Calculated results with some random noise added

formula	space group	case	method	remark	result
α-Al2O3	-	vacancy of Al next to a vacancy of O	approximate HSE06	v_Al–v_O(+3) can rearrange into a lower defect; the host may rearrange around v_Al–v_O(+3); v_Al(+3) can rearrange into a lower defect; the host may rearrange around v_Al(+3); v_Al can rearrange into a lower defect	binding energy at E_F = the valence band's top 0.48 eV
β-Ga2O3	C2/m	Be on the Ga site next to a Cl atom occupying an O site	approximate HSE06	-	energy lowering upon pairing, Be_Ga(+1) + Cl_O(+1) → Be_Ga–Cl_O(+2) 0.79 eV